Surrogate-model predictions

* Pm-3m NbO(100) on Cmcm HfGe2(010): ML-predicted r²SCAN+rVV10 work of interfacial separation 3.48 J m-2
* cubic MgPd(111)/cubic K(110) stack: ML-predicted r²SCAN+rVV10 work of interfacial separation 1.18 J m-2
* cubic ZrMo2(100)/tetragonal HfH2(101) stack: ML-predicted r²SCAN+rVV10 work of interfacial separation 3.11 J m-2
* Cmcm LaRh(010) on I4/mmm MoSi2(110): ML-predicted r²SCAN+rVV10 work of interfacial separation 2.46 J m-2
* tetragonal PdHg(110)/cubic CoSi2(111) stack: ML-predicted r²SCAN+rVV10 work of interfacial separation 2.24 J m-2
* cubic Cu(110)/orthorhombic MoGe2(001) stack: ML-predicted r²SCAN+rVV10 work of interfacial separation 3.05 J m-2
* rhombohedral Ni3S2(10-11)/tetragonal Ca4As2O(001) stack: ML-predicted r²SCAN+rVV10 (remark: this method failed a lab check: work of separation) work of interfacial separation 1.15 J m-2
* hexagonal TiSe(10-10)/cubic ThN(111) stack: ML-predicted r²SCAN+rVV10 work of interfacial separation 2.05 J m-2
* I4/mmm Pa(101) on I4/mcm W5Si3(101): ML-predicted r²SCAN+rVV10 work of interfacial separation 4.13 J m-2
* cubic TiTc(111)/tetragonal In(001) stack: ML-predicted r²SCAN+rVV10 work of interfacial separation 2.93 J m-2
* P-3m1 SrZn2P2(0001) on Pbam Pb3O4(100): ML-predicted r²SCAN+rVV10 work of interfacial separation 0.76 J m-2
* cubic LiF(100)/tetragonal Sr2ZnN2(001) stack: ML-predicted r²SCAN+rVV10 work of interfacial separation 0.56 J m-2
* orthorhombic SrNbO3(100)/orthorhombic CoGe2(201) stack: ML-predicted r²SCAN+rVV10 work of interfacial separation 2.22 J m-2
* cubic Ar(100)/rhombohedral KSmS2(0001) stack: ML-predicted r²SCAN+rVV10 work of interfacial separation 0.08 J m-2
* P63/mmc Nb2AlC(0001) on Fm-3m Au(110): ML-predicted r²SCAN+rVV10 work of interfacial separation 3.99 J m-2
* P63/mmc MnAs(10-10) on Im-3m Fe(100): ML-predicted r²SCAN+rVV10 work of interfacial separation 2.47 J m-2
* NiAl(110) coating on IrO2(110): ML-predicted r²SCAN+rVV10 (remark: this method has passed no lab check, and failed one on pairs that react) work of separation (WoS) 3.09 J m-2
* hexagonal Cd(10-10)/orthorhombic TaB(111) stack: ML-predicted r²SCAN+rVV10 work of interfacial separation 2.32 J m-2
* cubic PdAs2(110)/cubic V3Si(110) stack: ML-predicted r²SCAN+rVV10 work of interfacial separation 4.36 J m-2
* hexagonal MoN(11-20)/cubic Al(111) stack: ML-predicted r²SCAN+rVV10 work of interfacial separation 3.28 J m-2
* I4/mmm TiGa3(001) on P21/m HfS3(001): ML-predicted r²SCAN+rVV10 (remark: this method failed a lab check: work of separation) work of interfacial separation 1.41 J m-2
* cubic VTc(100)/cubic ZnCr2O4(100) stack: ML-predicted r²SCAN+rVV10 (remark: this method failed a lab check: work of separation) work of interfacial separation 4.03 J m-2
* Fm-3m NiSi2(111) on Pnma BaSi2O5(100): ML-predicted r²SCAN+rVV10 (remark: this method failed a lab check: work of separation) work of interfacial separation 0.29 J m-2
* Al(001) coating on TiSi(001): ML-predicted r²SCAN+rVV10 (remark: this method has passed no lab check, and failed one on pairs that react) work of separation (WoS) 2.21 J m-2